crystal, space group, system, theory, remark, result
In(001) (I4/mmm) on LaSF(001) (P4/nmm), -, -, ML-r²SCAN+rVV10 with HSE06 band edges, this method failed a lab check, electron barrier -0.17 eV
RbBr(100) (Fm-3m)/PtS(101) (P42/mmc) heterojunction, -, -, ML-r²SCAN+rVV10 with HSE06 band edges, -, valence offset (film less substrate) -2.34 eV
N-terminated TaN(11−21) (ε-TaN type)/Li(110) interface, -, -, ML-r²SCAN+rVV10, this method failed a lab check, work of separation 2.40 J/m²
Y6Se2Te, P21/c, (100) surface, ML-r2SCAN, -, work function 3.09 eV
Mo3Ga on 4H-SiC(000-1), -, -, ML-r²SCAN with HSE06 band edges, this method failed a lab check, electron barrier 1.57 eV
Cs2RaZn3F12, "R-3m, #166", -, ML-r2SCAN, -, formation energy -2.75 eV per atom
amorphous Ge46Ga15Sb5S34, -, -, ML-r²SCAN+D3, a learned potential made the glass, estimated gap without tail states 1.43 eV
potassium triborate(110), "P212121, #19", -, ML-r2SCAN, -, ionization potential 5.56 eV
Ba4Mg25Pt17Rh, "Pmm2, #25", -, ML-r2SCAN, -, shear modulus 31.4 GPa
CeCoSi, "Pnma, #62", -, ML-r2SCAN, -, bulk modulus 89 GPa
ordered In2.5Al0.5Sn2, "P4/mmm, #123", -, ML-r2SCAN, -, plasma frequency 9.14 eV
"PbTiO3/AgNbO3 heterojunction, coherently strained to (001)-oriented Sr0.5Pb0.5SnO3", -, -, an ML model of a dielectric-dependent hybrid + spin-orbit coupling, this method failed a lab check, electron barrier from the first layer into the second -0.38 eV
LaPd2VO6, "P42/mcm, #132", -, ML-HSE06, -, estimated band gap 1.46 eV
"β-(AlxGa1−x)2O3 (x = 0.75)/β-AlxIn1−xGaO3 (x = 0.75) heterojunction, coherently strained to (−201)-oriented β-Al0.25Ga1.75O3", -, -, an ML model of a dielectric-dependent hybrid + spin-orbit coupling, this method failed a lab check, electron barrier from the first layer into the second -0.72 eV
In2P3Pd3W4, "P4/nmm, #129", -, "ML-r²SCAN, from the Fermi surface", -, mean plasma frequency 3.30 eV
"MgAu(110) (Pm-3m) grown on ZrMo2(111) (Fd-3m), fit 3", -, -, ML-r²SCAN+rVV10, this method failed a lab check, work of separation 3.24 J/m²
amorphous Ge20Sb8Te50Se22, -, -, ML-r²SCAN+D3, a learned potential made the glass, estimated gap without tail states 1.10 eV
PbSnSe2, "P21/c, #14", temperature: 300, ML-r²SCAN+rVV10, -, mean lattice thermal conductivity with one isotope of each element at 300 K by the Boltzmann equation in r2SCAN 0.98 W/(m K)
Ca3ReV12O32, "C2/m, #12", -, ML-r²SCAN+U, -, shear modulus 40.1 GPa
silver tetrachloroaurate(001), "C2/c, #15", -, ML-r²SCAN+rVV10, -, ionization potential 6.99 eV
"amorphous SiO2/HfO2 with an oxide layer of Hg, at 3.6×10¹⁴ cations/cm²", -, -, ML-r2SCAN, a learned potential made the glass; this method failed a lab check; the HfO2 is largely crystalline, threshold shift -0.661 V
"AlAs1−xPx (x = 0.6875)/GaAs1−xSbx (x = 0.3125) heterojunction, coherently strained to (001)-oriented GaAs", -, -, ML-HSE06 + spin-orbit coupling, this method failed a lab check, electron barrier from the first layer into the second 0.31 eV
"Al0.5625Ga0.4375As0.0625Sb0.9375/In0.1875Al0.8125As0.125Sb0.875 heterojunction, coherently strained to (001)-oriented InAs", -, -, ML-HSE06 + spin-orbit coupling, this method failed a lab check, electron barrier from the first layer into the second 0.02 eV
amorphous Cu36B29Sb11Zr24, -, -, ML-r2SCAN, a learned potential made the glass, density 6.98 g/cm³